Rough figures, taken from calculations and perturbed at random.

The table lists the approximate HSE06 segregation energy from bulk Si for an interfacial S_Ge or S_Si defect in the Ge/Si(110) heterostructure (incorporated dose: 1.59x10^14 at/cm2) as about -0.41 eV.
Entry for R-3m PtTe(0001) on R-3m Bi3Se4(0001): approximate r²SCAN+rVV10 work of separation W_sep = about 0.1 J m⁻².
[approximate HSE06] The (0/1−) level's depth below the conduction band minimum for Mg on Hf's site next to Sc on Hf's site in HfO2 (Pca21) is 5.33 eV.
The approximate r²SCAN value of the minimum computed energy of the pair at 5.91 Å relative to the pair at its shortest separation (total charge +1) for a P-on-In antisite neighboring Cd at the In position in InP is 0.20 eV.
The approximate r²SCAN value of the barrier to long-range migration in three dimensions for P migration by the interstitial mechanism in Al2O3 (R-3c, corundum, charge +5) (remark: r2SCAN's barrier changed by +0.91 eV from the smaller supercell to the larger, so it may not be converged in the cell's size) is about 3.8 eV.
With approximate HSE06, the (2+/0) level's depth below the conduction band minimum for an interstitial H atom neighboring an interstitial H atom in tetragonal SrTiO₃ (remark: sensitive to the host's soft mode; the perfect host can distort, which the reference lacks; at or just beyond a band edge in HSE06) is about -0.1 eV.
Applied to a vacant Zn site neighboring Na at the Zn position in ZnO (remark: the host may rearrange around Na_Zn–v_Zn(0)), approximate PBE0 gives the (0/2−) level relative to the valence band maximum as about 1.51 eV.
The approximate r²SCAN data give the highest saddle-point energy for solute jumps for vacancy-mediated Cl diffusion on the F sublattice in fluorite-type CaF₂ (q=+1) as 0.04 eV.
Within approximate HSE06, the (1+/0) level's depth below the conduction band minimum for C on Al's site next to a vacancy of Al in alpha-Al2O3 (R-3c) comes to about 6.73 eV.
In this work, the relative energy E_rel at the indium site in the 1st atomic plane of InP (main interface site taken as zero) for Zn in place of Al or In at the interface of In0.5Al0.5As on InP(001) (1.43×10¹⁴ per cm²) at the approximate r²SCAN level is about 0.05 eV.
If approximate r²SCAN+rVV10 with HSE06 band edges is used for a BiITe/WSi₂N₄ heterobilayer, the resulting conduction band lineup (BiITe measured from WSi₂N₄) is about -1.30 eV.
In the case of N hopping between interstitial positions in Ni, the barrier to long-range migration in three dimensions from approximate r²SCAN is about 1.3 eV.
Density functional theory with approximate HSE06 puts the segregation energy from bulk Si for Ga in place of Ge or Si at the interface of Si0.75Ge0.25 on Si(001) (1.69×10¹⁴ per cm²) (remark: the alloy is an ordered stand-in) at -0.13 eV.
Result for vacancy-mediated Hf diffusion on the Y sublattice in bixbyite Y₂O₃ (q=-2), approximate r²SCAN level, highest saddle-point energy for solute jumps: about 3.4 eV.
